Estimates for ideal, clean interfaces

With ML-predicted r2SCAN+rVV10, we obtain for Fm-3m BaF2 (111) with a R-3 CrGeTe3 (0001) overlayer a work of separation of 0.25 J/m2. Calculations on P6/mmm VB2 (10-12) with a Pnma Ni2Si (001) overlayer with ML-predicted r2SCAN+rVV10 yield a work of separation of 4.41 J/m2. With ML-predicted r2SCAN+rVV10, we obtain for Pnma NiGe(101) on P63/mmc Ti2AlN(0001) a work of separation of 4.59 J/m2. Calculations on Fm-3m Cs2PtCl6 (111) with an I4/mcm CoSn2 (100) overlayer with ML-predicted r2SCAN+rVV10 (remark: this method failed a lab check: work of separation) yield a work of separation of 0.32 J/m2. Calculations on Pt (111) in contact with WB (112) with ML-predicted r2SCAN+rVV10 (remark: this method has passed no lab check, and failed one on pairs that react) yield a work of separation of 4.35 J/m2. Calculations on Pm-3m RbAu(110) on Ia-3 La2O3(110) with ML-predicted r2SCAN+rVV10 yield a work of separation of 0.91 J/m2. With ML-predicted r2SCAN+rVV10, we obtain for C2/m As2Te3 (100) with a R-3m KLuS2 (0001) overlayer a work of separation of 0.29 J/m2. Calculations on P4/mbm Nb3Si2(110) on Cmcm YGe(111) with ML-predicted r2SCAN+rVV10 yield a work of separation of 2.99 J/m2. Calculations on Sr (001) in contact with ZrC (110) with ML-predicted r2SCAN+rVV10 (remark: this method has passed no lab check, and failed one on pairs that react) yield a work of separation of 2.16 J/m2. With ML-predicted r2SCAN+rVV10, we obtain for Cmcm ZrSi2 (021) with an I4/mmm Hf3Te2 (001) overlayer a work of separation of 0.46 J/m2. With ML-predicted r2SCAN+rVV10, we obtain for Pnma SrZnO2 (100) with an I4_1/amd Sn (101) overlayer (remark: this method failed a lab check: work of separation) a work of separation of 0.75 J/m2. With ML-predicted r2SCAN+rVV10, we obtain for Fm-3m TaC(100) on Pa-3 PdSb2(110) a work of separation of 1.55 J/m2. Calculations on P6_3/mmc MoSe2 (0001) with a P-62m TaN (11-20) overlayer with ML-predicted r2SCAN+rVV10 (remark: this method failed a lab check: work of separation) yield a work of separation of 0.37 J/m2. Calculations on Pm-3m ScPd3 (100) with a P4/mmm TiAl (110) overlayer with ML-predicted r2SCAN+rVV10 yield a work of separation of 4.75 J/m2. Calculations on R-3m PtCoO2 (0001) with a Fm-3m ThGe (100) overlayer with ML-predicted r2SCAN+rVV10 yield a work of separation of 5.05 J/m2. With ML-predicted r2SCAN+rVV10, we obtain for Pmc2_1 InGaN2 (100) [wurtzite (11-20)] with a Fm-3m Ac (110) overlayer (remark: this method failed a lab check: work of separation) a work of separation of 2.56 J/m2.